ML-r²SCAN+rVV10 predicts that the (110) surface plane of Al2BiSb in I-42d, No. 122 has a surface formation energy of 0.7 J/m2.